{"formula": "Zn17Ca7O24", "sg": "No. 147", "xc": "ML-r²SCAN", "mean electron mass [m_e]": 0.34}
{"formula": "Sr3Ac2O6", "sg": "No. 12", "xc": "ML-r²SCAN", "mean electron mass [m_e]": 0.54}
{"formula": "W4Cs8Br16Cl7F", "sg": "No. 12", "xc": "ML-r2SCAN+U", "mean electron mass [m_e]": 13.6}
{"formula": "SrGdO3H", "sg": "No. 14", "xc": "ML-r²SCAN", "mean electron mass [m_e]": 1.09}
{"formula": "Rb5O2F", "sg": "No. 2", "xc": "ML-r²SCAN", "mean electron mass [m_e]": 0.43}
{"formula": "strontium cerate", "sg": "No. 161", "xc": "ML-r²SCAN", "mean electron mass [m_e]": 47}
{"formula": "Bi16S7O38", "sg": "No. 16", "xc": "ML-r2SCAN+rVV10", "mean electron mass [m_e]": 0.96}
{"formula": "Y2Ga3Cu2Sb3Se10", "sg": "C2221", "xc": "ML-r2SCAN+rVV10", "mean electron mass [m_e]": 0.34}